Estimates for ideal, clean interfaces

[ML-r²SCAN+rVV10] monoclinic NbTe₂(101̄) deposited on hexagonal SrIn₂P₂(0001) (remark: this method failed a lab check: work of separation): work of separation = 0.8 J/m²
[ML-r²SCAN+rVV10] orthorhombic Ti₃B₄(001) deposited on cubic ZnS(110) (remark: this method failed a lab check: work of separation): work of separation = 1.71 J/m²
[ML-r²SCAN+rVV10] cubic ZrB₁₂(100) deposited on tetragonal NiSi₃P₄(100) (remark: this method failed a lab check: work of separation): work of separation = 2.42 J/m²
[ML-r²SCAN+rVV10] cubic Rb₂TeCl₆(100) deposited on cubic MgS(100): work of separation = 0.19 J/m²